Calculated results with some random noise added

Task: estimate the approximate HSE06 hybrid DFT result for silicon replacing gallium next to calcium replacing gallium in wurtzite GaN.
Answer: binding energy (positive if they attract) (Fermi level at the conduction band's bottom) 0.3 eV

Q: What does approximate HSE06 hybrid DFT give for Ta on Hf's site next to Y on Hf's site in monoclinic HfO2 in P21/c?
A: The transition level above valence band (0/-1) is 5.03 eV.